Approximate values from a learned model for materials that may not exist

Ga2O3 in #36, (110)-oriented surface / ML-r2SCAN meta-GGA / ionization potential (IP) 7.86 eV